Calculated results with some random noise added

approximate r2SCAN run on HfSiO4, Pt interstitial, q = 0, zircon-type finished: energy barrier for diffusion (excluding formation) (along [0 0 1]) = 0.47 eV
approximate r2SCAN run on ZrSiO4, Be in interstitial configuration with charge +2, zircon-type finished: diffusion barrier (along [0 0 1]) = 0.07 eV